Estimates, from a fitted model

ML-estimated formation enthalpy [eV/atom]
Br13Cs2Th2Tl = -1.81
Pb3Th5 = -0.49
Gd0.1U0.9Ni3 = -0.31
ThCo3 = -0.20
CaS4U = -1.71
Rh5Th = -0.40
Cu5Th = -0.15
PrPa3Br6O6 = -2.95